# Estimates from a network trained on simulations for known or invented materials

double-layer LaTe2S / ML-r²SCAN+rVV10 (remark: this method failed a lab check) / work of separation 0.381 J/m²
double-layer Li2SO3 / ML-r²SCAN+rVV10 (remark: this method failed a lab check) / work of separation 0.253 J/m²
double-layer CaBr2 / ML-r²SCAN+rVV10 (remark: this method failed a lab check) / work of separation 0.173 J/m²
double-layer FeAsSi3 / ML-r²SCAN+rVV10 (remark: this method failed a lab check) / work of separation 0.414 J/m²
double-layer InS / ML-r²SCAN+rVV10 (remark: this method failed a lab check) / work of separation 0.244 J/m²
double-layer NbSe4I / ML-r²SCAN+rVV10 (remark: this method failed a lab check) / work of separation 0.269 J/m²
bilayer Ca2N / ML-r²SCAN+rVV10 (remark: this method failed a lab check) / work of separation 0.504 J/m²
double-layer SnF4 / ML-r²SCAN+rVV10 (remark: this method failed a lab check) / work of separation 0.472 J/m²